ML-r2SCAN+U gives Ca2GaMgS6 in P21/c a hole mass of 3 m_e. ML-DFT (r2SCAN) gives Ca3 Ga3 N5 in P$\bar{1}$ a hole mass of 1.4 m_e. ML-r2SCAN+rVV10 gives Pr3SbSe3 in R3c a hole mass of 0.5 m_e. ML-HSE06 with spin-orbit coupling where it matters, averaged at 300 K, over all directions predicts that Al2 B1 In1 S6 in P3$_1$ has a mean hole mass in HSE06 of 2.5 mₑ. ML-r2SCAN+rVV10 gives Ga4 Pb2 Te13 in Pmm2 a hole mass of 0.5 m_e. ML-DFT (r2SCAN) predicts that Na2 O3 Ti1 in Cc has a hole mass of 6 m_e. ML-DFT (r2SCAN) predicts that Ag1 Hg1 P1 S4 in Pc has a hole mass of 1.3 m_e. ML-DFT (r2SCAN) gives Er2 I2 O5 Ra3 in I4/mmm a hole mass of 1.6 m_e. ML-r2SCAN+rVV10 predicts that C$_5$H$_8$AuBrN$_2$ in C2/m has a hole mass of 1.9 m_e. ML-r2SCAN+U+rVV10 gives Ba1 Cl16 Cs3 Mn1 Ti3 in P2/c a hole mass of 15 m_e. ML-r2SCAN+rVV10 predicts that F6 Ge1 S2 Sr3 in P$\bar{3}$m1 has a hole mass of 2.3 m_e. ML-DFT (r2SCAN) predicts that In1 N2 Na3 in Imma has a hole mass of 2.1 m_e. ML-r2SCAN+rVV10 gives Cl2 Pd1 Se6 in P2$_1$/c a hole mass of 1.8 m_e. ML-DFT (r2SCAN) predicts that As4 Ca1 Mg5 in P$\bar{3}$m1 has a hole mass of 0.4 m_e. ML-DFT (r2SCAN) gives Li2 P2 Th1 in P$\bar{3}$m1 a hole mass of 0.8 m_e. ML-DFT (r2SCAN) gives NaBiW2O8 in I-4 a hole mass of 1.8 m_e. ML-DFT (r2SCAN) predicts that As1 Br1 La4 O8 in P4$_2$/m has a hole mass of 5 m_e. ML-r2SCAN+rVV10 predicts that As1 In3 S6 in C2/c has a hole mass of 1.3 m_e. ML-r2SCAN+rVV10 gives Ca2 La1 Na1 Se4 in P2/m a hole mass of 1.1 m_e. ML-r2SCAN+rVV10 predicts that Ra10Nb6Se2SO22 in I23 has a hole mass of 2.4 m_e. ML-r2SCAN+rVV10 predicts that S7 Tc1 Te1 V1 in I4$_1$/a has a hole mass of 3.2 m_e. ML-r2SCAN+rVV10 gives Ag1 Al1 Cl3 I1 in P1 a hole mass of 4 m_e. ML-DFT (r2SCAN) gives As2 Cs4 O16 U3 in P2$_1$/c a hole mass of 13 m_e. ML-r2SCAN+U+rVV10 gives Cs3 Fr1 Mn2 O4 in P$\bar{1}$ a hole mass of 14 m_e.